Estimates, from a fitted model

ML-estimated enthalpy of formation ΔH_f [eV/atom]:
In2Pt2O7 = -1.2
FeLiF₄ = -2.8
V₁₃As₄ = -0.48
Sb₂H₆ = 0.28
GeRh₃ = -0.36
Zn₂Na₃ = 0.00
Ge2V = -0.17
YTe8Si3 = -0.43